Estimates for ideal, clean interfaces

formula  method  remark  interfacial work of separation [J/m^2]
orthorhombic YSi(111) covered by hexagonal Ru(10-10)  estimated r²SCAN+rVV10  -  3.83
P6/mmm LaGa2(10-12) on Pmmn Cu3Sn(001)  estimated r²SCAN+rVV10  -  1.98
hexagonal Sc5Ge3(0001) covered by body-centered cubic Nb(111)  estimated r²SCAN+rVV10  -  3.69
trigonal Ta2C(0001) covered by B2 PrHg(110)  estimated r²SCAN+rVV10  -  2.84
cubic ZrRu(100) covered by B2 TbZn(110)  estimated r²SCAN+rVV10  -  3.74
trigonal Si3N4(10-10) covered by cubic Ir(100)  estimated r²SCAN+rVV10  this method failed a lab check: work of separation  3.28
orthorhombic CuTe(001) covered by tetragonal Ir3Si(110)  estimated r²SCAN+rVV10  -  1.83
orthorhombic BaCl2(001) covered by hexagonal Mg(10-10)  estimated r²SCAN+rVV10  this method failed a lab check: work of separation  0.34
Pmn21 WTe2(001) on Cmcm InI(010)  estimated r²SCAN+rVV10  this method failed a lab check: work of separation  0.28
P63/mmc Dy(0001) on Pm-3m Sc3InN(100)  estimated r²SCAN+rVV10  -  2.24
hexagonal GaN(0001)B covered by hexagonal CuS(0001)  estimated r²SCAN+rVV10  this method failed a lab check: work of separation  2.22
Pbcn FeAl3Si2(001) on I4/mmm NbGa3(001)  estimated r²SCAN+rVV10  -  3.03